Surrogate-model predictions for materials that may not exist:

formula  space group  theory  static dielectric constant κ
Zn16ZrSi7O32  I-4  ML-r2SCAN  8.4
YNO4  #141  ML-HSE06  8.2
zinc hexafluorostannate (ZnSnF6)  #148  ML-r²SCAN and HSE06  5.82
SrCu3O4  P3  ML-r²SCAN and HSE06  10.5
bismuth indate (BiInO3)  #62  ML-r²SCAN and r²SCAN+rVV10  48.9
ZnBaGeSe4  #40  ML-r²SCAN and r²SCAN+rVV10  9.2
Al2Rb2Ge3O10  #43  ML-r2SCAN  7.6
YLaSiS5  #26  ML-r²SCAN and r²SCAN+rVV10  14.4
tetragonal inverse spinel zinc orthogermanate  -  ML-r2SCAN  11.0
ZnBa35O36  #156  ML-r²SCAN+U and HSE06  27.6
Al8SbP7  F-43m  ML-r2SCAN  9.9
Pd3Mg2O8  #12  ML-r2SCAN  10.8
AgPS3  #12  ML-r2SCAN  9.3
MgCo4O8  C2/m  ML-r²SCAN+U and HSE06  10.1
Ac4O7  #115  ML-r²SCANh  20.6
rubidium fluoroberyllate (Rb2BeF4)  #14  ML-r2SCAN  5.88
AlZnNaAs2  #115  ML-HSEsol  15.3
ScNaRb2F6  #87  ML-r2SCAN  7.6
MnP4O11  Cmme  ML-r²SCAN+U and HSE06  4.74
BaCuScTeS2  Cmcm  ML-r²SCAN and r²SCAN+rVV10  18.6
AgSb2F7  #15  ML-r2SCAN  11.5
AuBi2CuS4  #148  ML-r²SCAN and r²SCAN+rVV10  35.5
Sr7MnTaW7O32  P1  ML-r²SCAN and HSE06  11.6
Li2Na4B6S15  #215  ML-r2SCAN  6.38
Ag3VTe3Se  #2  ML-r²SCAN and r²SCAN+rVV10  10.5
Al2ZnBaO5  #15  ML-r2SCAN  10.4
Zn8TeSe7  F-43m  ML-r2SCAN  9.7
Zr2MgO5  #62  ML-r²SCANh  16.9
YCr2SbTePb2O12  #2  ML-r²SCAN+U and HSE06  22.1
In2SiTe  #122  ML-r²SCANh  14.7
NbCa2Li3N4  #15  ML-r2SCAN  14.7
Be3RbCs2Cl9  #169  ML-r²SCAN and r²SCAN+rVV10  4.99